Sr7Pu3Mo6O28 in R3m by ML-r2SCAN => ε″ (interband, 3 eV) 1.12
Y2PtSb2 in C2/m by ML-r²SCAN+rVV10 => density of states at the Fermi level 0.199 per eV per atom
LaNiTeO6 in C2 by ML-r2SCAN => predicted V(∂Eg^dir/∂V) -0.59 eV
Zn2Mo3O8 in P6_3mc by ML-r²SCAN+U => separation between the lowest conduction band and the next one of the same spin 0.00 eV